Estimated by a model fitted to DFT

monoclinic HfO2, complex of Sn at a Hf site and an extra, interstitial Ni atom; surrogate HSE06; charge-conserving binding energy for Sn_Hf(0) + Ni_i(+2) → Sn_Hf–Ni_i(+2) 0.18 eV